{"compound": "B8Fe3Sc", "space_group": "#191", "method": "ML-r²SCAN, quasi-harmonic to first order", "α_V/3 at room temperature (r2SCAN) [10⁻⁶/K]": 6.7}
{"compound": "amorphous Co81Zr13Fe6", "method": "ML-r²SCAN", "remark": "a learned potential made the glass; the modulus is about 15% above a fully relaxed glass's", "tensile modulus [GPa]": 144}
{"compound": "GaO (100)", "space_group": "#44", "system": "from the bulk band edges", "method": "ML-r²SCAN", "IP [eV]": 6.01}
{"compound": "HgSe", "space_group": "P-6", "method": "ML-r²SCAN+rVV10", "direction-averaged coefficient of linear thermal expansion (CLTE) at room temperature [10⁻⁶/K]": 15.6}
{"compound": "Ca0.5Pb0.5ZrO3/SrHf0.25Ti0.75O3 on NdScO3(001)", "method": "an ML model of a dielectric-dependent hybrid with spin–orbit coupling", "remark": "this method failed a lab check", "ΔE_v (Ca0.5Pb0.5ZrO3 relative to SrHf0.25Ti0.75O3) [eV]": 0.94}
{"compound": "Li2O3Tc (301)", "space_group": "#15", "method": "ML-r²SCAN", "surface energy γ [J/m2]": 1.21}
{"compound": "BiGaN2O6", "space_group": "#62", "method": "ML-r²SCAN", "ε(0)": 19.3}
{"compound": "amorphous SiO2/HfO2 with a mixed-oxide dipole layer (75% B, 25% Lu)", "method": "ML-r²SCAN", "remark": "a learned potential made the glass; this method failed a lab check; the HfO2 is largely crystalline", "ΔVt [V]": -0.185}
{"compound": "Cu2HgZnS4", "space_group": "I-42m", "system": "Cu migration by the interstitial mechanism, charge: 1, path: the easiest", "method": "ML-HSE06 on a learned potential's paths", "activation barrier for hopping [eV]": 0.30}
{"compound": "LaPt5 on a Ge(110) substrate", "method": "ML-r²SCAN with HSE06 band edges", "remark": "this method failed a lab check", "n-type SBH [eV]": 0.66}
{"compound": "GeMgO6Rh2", "space_group": "#146", "method": "ML-HSE", "predicted VBM–CBM gap [eV]": 3.18}
{"compound": "Na0.5K0.5NbO3–AgSbO3 heterointerface, coherently strained to (001)-oriented NdAlO3", "method": "an ML model of a dielectric-dependent hybrid with spin–orbit coupling", "remark": "this method failed a lab check", "ΔE_c (AgSbO3 relative to K0.5Na0.5NbO3) [eV]": -1.34}